Machine-learning estimates, not calculations

Compound & Case & Theory & Remark & +6/+5 ionization level above the VBM [eV] \\
\hline
baddeleyite-type HfO2 & 1NN complex of a single Cr interstitial with one W atom in place of a host Hf atom & ML-HSE06 & shallow levels aren't counted & 0.73 \\